Approximate values: calculated results with some random noise added.

Modelling a Ti–vacancy defect pair (Ti_{Ga}–V_{O}) in β-Ga2O3 (C2/m) with approximate PBE0, one finds that the binding energy of the complex for Ti_{Ga}• + V_{O}•• ⇌ (Ti_{Ga}-V_{O})••• (positive if bound) is about -0.49 eV.
At the approximate HSE06 + spin-orbit coupling level, the valence band lineup (Al0.5Ga0.5N measured from Al0.625Ga0.375N) for Al0.5Ga0.5N/Al0.625Ga0.375N on Al0.9375Ga0.0625N(0001) (remark: this method failed a lab check: barrier for holes) is about 0.30 eV.
Modelling a F–F defect pair (F_{O}–F_{O}) in HfZrO4 (Pc, ordered alloy) with approximate r2SCAN, one finds that the lowest energy found at a separation of 4.67 Å relative to the nearest-neighbor pair (charge state +2) is -0.2 eV.
With the approximate r2SCAN (Ansatz, relaxing) functional, the average segregation energy per defect for a Σ5(210) grain boundary in Cu with S for its roomy atom works out to -1.62 eV.
For the As-doped a-Ti0.62(Si,Ge)0.38/Si0.5Ge0.5 contact stack (sample 1, dopant substituted for Ge at site 7 of the amorphous film, local environment of 8 Ti and 1 Si), the E_seg relative to the bulk expected from approximate HSE06 + spin-orbit coupling is -1.55 eV.
The table lists the approximate HSE06 binding energy of the complex for neutral defects (positive if bound) for a Sb–Se defect pair (Sb_{Si}–Se_{Si}) in c-Si as 0.38 eV.
The approximate r2SCAN+rVV10 with HSE06 band edges data give the conduction band lineup (PbI2 measured from BiTeCl) for a bilayer with lead iodide on top of bismuth tellurochloride as 1.29 eV.
For the binding energy of the complex for Fermi energy at the conduction band edge (positive if bound) of F on O's site next to F on O's site in beta-Ga2O3 (C2/m), approximate HSE06 yields about -0.23 eV.
Approximate HSE06 | P on Si's site next to a vacancy of O in α-quartz SiO2 (P3221) | binding energy of the complex for neutral defects (positive if bound) | 1.86 eV
The approximate r2SCAN number for the vacancy formation energy of migration of the Cu_{Ru}–V_{Ru} pair in hcp Ru is about 2.48 eV.
The table lists the approximate HSE06 binding energy of the complex for Ta_{Hf}• + V_{Hf}′′′′ ⇌ (Ta_{Hf}-V_{Hf})′′′ (positive if bound) for a Ta–vacancy defect pair (Ta_{Hf}–V_{Hf}) in HfZrO4 (Pc, ordered alloy) (remark: v_Hf can rearrange into a lower defect) as 0.82 eV.
The table lists the approximate HSE06 metastable Ec − ε(-1/-2) for a Mg–H defect pair (Mg_{Al}–H_{i}) in wurtzite AlN as 2.70 eV.
With exchange and correlation described by approximate HSE06, the Ec − ε(+2/+1) for a Te–O defect pair (Te_{Si}–O_{i}) in diamond cubic Si is 0.08 eV.
For the interface of In0.25Ga0.75N on GaN(0001), we find the approximate r2SCAN conduction band lineup (In0.25Ga0.75N measured from GaN) to be about -0.6 eV.
If you need the Ec − ε(-1/-2) for a Zr–H defect pair (Zr_{Al}–H_{i}) in alpha-Al2O3 (R-3c), approximate HSE06 gives about 0.12 eV.
Based on approximate r2SCAN, the upper bound on the 3D migration barrier for interstitial Ru (Ru_{i}) diffusion in rutile TiO2 (q=+2) (remark: The test that the top is a first-order saddle didn't settle) is estimated at 3.1 eV.
